These calculated values have been blurred a little, so none is exact.

Next is Al on Y's site next to N on O's site in cubic Y2O3 (Ia-3), where approximate HSE06 puts the Eb (neutral pair from neutral constituents, isolated defects minus complex) at 0.57 eV.
The entry for Ga on Si's site next to S on C's site in 4H-SiC (P63mc) records the approximate HSE06 Eb (neutral pair from neutral constituents, isolated defects minus complex) as about 3.83 eV.
With approximate HSE06, the Eb (neutral pair from neutral constituents, isolated defects minus complex) for Si(As)-S(As) in gallium monoarsenide (GaAs) is 2.14 eV.
In the approximate HSE06 description of As on Si's site next to B on Ge's site in zinc-blende SiGe (F-43m, an ordered alloy), the Eb (neutral pair from neutral constituents, isolated defects minus complex) is 1.5 eV.
We report the approximate HSE06 Eb (neutral pair from neutral constituents, isolated defects minus complex) for In(Ga)-Ga(As) in gallium monoarsenide (GaAs) as about 0.2 eV.
The approximate HSE06 data give the Eb (neutral pair from neutral constituents, isolated defects minus complex) for Sn(Si)-F(O) in low quartz (silicon(IV) oxide) (remark: the host may rearrange around F_O(0)) as about 2.40 eV.
Checked the approximate HSE06 Eb (neutral pair from neutral constituents, isolated defects minus complex) for Y(Hf)-Ti(Hf) in m-hafnium dioxide and got 0.3 eV.
Entry for V(Si)-Pt(Si) in elemental silicon (Si): approximate HSE06 Eb (neutral pair from neutral constituents, isolated defects minus complex) = 2.23 eV.
For V(W)-Nb(W) in 2H-tungsten(IV) selenide, we find the approximate HSE06 Eb (neutral pair from neutral constituents, isolated defects minus complex) to be about 0.3 eV.
Approximate HSE06 Eb (neutral pair from neutral constituents, isolated defects minus complex) for Nb(Ti)-Na(Sr) in tetragonal strontium titanium oxide (remark: sensitive to the host's soft mode; the perfect host can distort, which the reference lacks): 2.90 eV.
Using approximate HSE06, we find that the Eb (neutral pair from neutral constituents, isolated defects minus complex) for V(As)-Si(Ga) in CuAu-type InGaAs₂ (ordered alloy structure) is -0.10 eV.
If you need the Eb (neutral pair from neutral constituents, isolated defects minus complex) for Hᵢ-La(Hf) in hafnium zirconate (HfZrO₄) (Pc, ordered alloy structure), approximate HSE06 gives about 4.7 eV.
With approximate HSE06, the Eb (neutral pair from neutral constituents, isolated defects minus complex) for Si(Ga)-Li(Zn) in indium gallium zinc oxide (InGaZnO₄) (P2/m, ordered alloy structure) is about 3.1 eV.
The predicted Eb (neutral pair from neutral constituents, isolated defects minus complex) for Mg on Zn's site next to a vacancy of In in InGaZnO4 (P2/m, an ordered alloy) (remark: the host may rearrange around Mg_Zn–v_In(0); Mg_Zn–v_In can rearrange into a lower defect; the host may rearrange around v_In(0)), using approximate HSE06, is -0.1 eV.
Going by approximate HSE06, the Eb (neutral pair from neutral constituents, isolated defects minus complex) for Zn(Ga)-Si(In) in CuAu-type InGaAs₂ (ordered alloy structure) should be 0.93 eV.
